Estimates from a network trained on simulations for real and hypothetical materials.

[ML-HSE06+SOC] Ge1−xSnx (x = 0.125)/Si0.75Ge0.21875Sn0.03125 heterostructure, coherently strained to (001)-oriented Si0.5Ge0.5 (remark: this method failed a lab check): valence band lineup (first layer measured from the second layer) = 0.9 eV
[ML-r²SCAN+rVV10 with HSE06 band edges] Fm-3m LiI(100) on P4/nmm TmOI(001) (remark: 4f levels left out): valence band lineup (film measured from the substrate) = 0.4 eV
[ML-r²SCAN+rVV10 with HSE06 band edges] I4/mmm SrGa4(112) on I-42d CuGaS2(103), fit 2 (remark: this method failed a lab check): Schottky barrier Φn = 1.2 eV
[ML-HSE06+SOC] Si0.34375Ge0.65625/Si0.5Ge0.5 on Ge0.96875Sn0.03125(001) (remark: this method failed a lab check): conduction band lineup (second layer measured from the first layer) = -0.2 eV